Surrogate-model predictions

I-42d CuGaSe2(110)/Pnma LaCrO3(100) stack by estimated r2SCAN+rVV10 → work of interfacial separation 1.38 J m⁻²
Pnma BaCu2S2(001)/Pnnm CaCl2(110) stack by estimated r2SCAN+rVV10 → work of interfacial separation 0.84 J m⁻²